InP/Al0.6875Ga0.3125P0.1875Sb0.8125 heterojunction, coherently strained to (001)-oriented InP by ML-HSE06 + SOC (remark: this method failed a lab check) → electron barrier from the first layer into the second 0.6 eV
amorphous Hf64Zr30Ba6 oxide by ML-r2SCAN meta-GGA (remark: a learned potential made the glass) → static dielectric constant 20
YZnGe [P63/mmc] by ML-r2SCAN meta-GGA → resistivity at 300 K 35 μΩ cm
In0.72La0.17Zn0.11O1.45 glass by ML-r²SCAN+rVV10 (remark: a learned potential made the glass) → Young's modulus 98 GPa
Rb12TaV3Se8O8 [P1] by ML-r²SCAN+rVV10 → electron effective mass 8 m_e
WBaN3 [C2/m] by ML-r2SCAN meta-GGA → electronic permittivity by r2SCAN 7.5
MgGa2GeN4 [I-42m], (112) surface, from the bulk band edges by ML-r2SCAN meta-GGA → ionization potential 6.0 eV
Ga32In9Sc3Sr12 [C2/m] by ML-r2SCAN meta-GGA → shear modulus 34 GPa
Al20BiLa11O48 [F222] by ML-HSE06 hybrid DFT → estimated band gap 4.7 eV
InAl7C5N2 [P-6], H interstitial by ML-r²SCAN with HSE06 band edges (remark: further charges may be stable) → transition level above valence band (+1/0) 1.0 eV
Al0.625Ga0.375As0.5P0.5/Al0.4375Ga0.5625As0.8125P0.1875 on GaAs(001) by ML-HSE06 + SOC (remark: this method failed a lab check) → electron barrier from the first layer into the second 0.2 eV
TiGaY2 [P2_1/m], (1 1 1) surface plane by ML-DFT (PBEsol) → work function 3.5 eV